{"formula": "triclinic Cs4Tl4BrO24F", "sg": "P1", "xc": "ML-DFT-r2SCAN", "predicted VBM–CBM gap [eV]": 0.91}